Estimates, from a fitted model

Table 1. Selected properties of BaFe₂As₁.₂P₀.₈ (I4/mmm). ML-estimated lattice constant a: 3.941 Å

Table 1. Selected properties of SrCuOF (P4/nmm). ML-estimated lattice constant a: 3.431 Å

Table 1. Selected properties of the Pr-Sn-Os compound PrSn₁₂Os₄ (Im3̄). ML-estimated lattice constant a: 11.83 Å

Table 1. Selected properties of EuCdGa4 (P-6m2). ML-estimated lattice constant a: 4.826 Å

Table 1. Selected properties of Sr₀.₇Ca₀.₃WO₄ (strontium calcium tungsten oxide) (I4₁/a). ML-estimated lattice constant a: 5.594 Å